Estimates, from a fitted model

In Fe4Ti3S12, ML-estimated linear thermal expansion coefficient is 15.0 10⁻⁶/K. It is well established that the ML-estimated atomic volume of La12CoGe4H36N2O32 is 10.6 Å³ per atom.